Surrogate-model predictions

compound; symmetry; system; method; remark; result
bulk hexagonal BN; -; Mo at a B site beside La at a B site; ML-predicted HSE06; -; binding energy (attraction positive) for La_B(+1) + Mo_B(+2) → La_B–Mo_B(+3) 0.35 eV
C; Fd-3m; Cu interstitial as a nearest neighbour of a single H interstitial; estimated HSE06; shallow levels aren't counted; ε(+1/0) − E_V 1.55 eV
monoclinic HfO2; -; Cd at a site normally held by Hf directly beside the Li_i defect; ML-estimated HSE06; shallow levels aren't counted; 0/-1 transition level relative to the CBM (downward) 4.84 eV
hafnon (HfSiO4); -; Mo_Hf substitutional defect and an interstitial Fe atom on neighbouring sites; ML-HSE06; -; binding energy (Fermi level at the valence band's top) -2.26 eV
wurtzite GaN; P63mc; interstitial Cr beside substitutional O on the N sublattice; ML-predicted HSE06; -; binding energy associated with O_N(+1) + Cr_i(+3) → O_N–Cr_i(+4) -1.79 eV
monoclinic ZrO2; -; As_O substitutional defect with one In atom in place of a host Zr atom as its nearest neighbour; surrogate HSE06; -; binding energy (positive if they attract) (As_O(+7) + In_Zr(-1) → As_O–In_Zr(+6)) 1.96 eV
zinc-blende GaAs; -; single Si atom replacing As adjacent to Cl at an interstitial site; ML-estimated HSE06; -; fixed-charge binding energy (q = -2) -0.06 eV
4H-SiC; -; Sc occupying one C site paired with interstitial O at nearest-neighbour distance; ML-HSE06; -; binding energy (positive if they attract) (Fermi level at the valence band's top) 1.75 eV
beta-Ga2O3; C2/m; Ba atom occupying a Ga site next to a F_i interstitial; ML-estimated HSE06; -; binding energy (positive if they attract) (Fermi level at the conduction band's bottom) 0.48 eV
HfZrO4; Pc; Al_Zr-Be_Hf pair, an ordered alloy; estimated HSE06; shallow levels aren't counted; transition level below conduction band (-1/-3) 3.84 eV
theta-Al2O3; -; Hf occupying one Al site directly beside interstitial Cr; surrogate HSE06; -; E_B (neutral) 1.15 eV
wurtzite AlN; -; one As atom in place of a host N atom in the first coordination shell of an interstitial H atom; surrogate HSE06; -; fixed-charge binding energy (q = +2) -0.18 eV
α-quartz SiO2; P3221; nearest-neighbour pair of a single Be atom replacing Si and Y on the Si sublattice; ML-HSE06; -; binding energy (positive if they attract) (Be_Si(-1) + Y_Si(-1) → Be_Si–Y_Si(-2)) 0.38 eV
silicon; -; S on Si's site next to interstitial Cr; ML-estimated HSE06; -; binding energy, neutral complex from neutral partners 1.4 eV
Ge; Fd-3m; migration of interstitial Co, diamond-cubic, charge 0; ML-r2SCAN; -; energy barrier for diffusion (excluding formation) 0.15 eV
InGaZnO4; P2/m; 0 state of Pt atom at an interstitial site, ordered crystalline; surrogate r2SCAN; -; migration barrier 1.27 eV